Estimates from a network trained on simulations for possibly hypothetical materials

* AgPd2As4 [R-3m]: ML-DFT-r2SCAN bulk modulus K 99 GPa